| formula | symmetry | case | functional | VBM depth below vacuum [eV] |
|---|---|---|---|---|
| NaSbSe₂(112) surface | P1̄, #2 | from the bulk band edges | ML-r2SCAN+rVV10 | 5.09 |
| As2S3 | R-3c | (01-12) surface, from the bulk band edges | ML-r2SCAN+rVV10 | 5.63 |
| K2Zn3H8 | Pc | (021) surface, from the bulk band edges | ML-HSE06 | 5.91 |
| MgSc2Ga2O7 | Pm | (111) surface, from the bulk band edges | ML-HSE06 | 7.36 |